We used a machine-learned model to estimate what the named method would give for every value below; these are not calculations or measurements. Some random noise has been added.

At the estimated HSE06 level, the neutral complex binding energy for an interstitial Ta atom as a nearest neighbour of the Fe interstitial in GaN (P63mc) is 2.0 eV.
Going by estimated HSE06, the pair binding energy for a single Ca vacancy as a nearest neighbour of one Sn atom in place of a host Ca atom in CaF2 (Fm-3m) (remark: all defects neutral) should be 6.9 eV.
Here the neutral complex binding energy for Ta at an interstitial site paired with Br on the S sublattice at nearest-neighbour distance in MoS2 (P63/mmc) is given by estimated HSE06 as 0.15 eV.
The entry for Zr on the Ga sublattice next to S at an interstitial site in zinc-blende GaSb records the estimated HSE06 pair stabilization energy (energy saved by combining two neutral defects into a neutral complex) as about 1.8 eV.
The estimated HSE06 result for the binding energy (drop in energy from two distant neutral defects to one neutral pair) of a complex of the Si_Ga substitutional defect and a single Ni interstitial at nearest-neighbour separation in zinc-blende GaAs is 0.1 eV.
For F at a site normally held by O and the Sc interstitial side by side in cuprite Cu2O, we find the estimated HSE06 association energy (energy released on pairing, with all species neutral) to be 2.1 eV.
Evaluating the neutral complex binding energy for the 1NN complex of a vacancy on the Ge sublattice with a single S atom replacing O in GeO2 (P3121) with estimated HSE06 gives 7.1 eV.
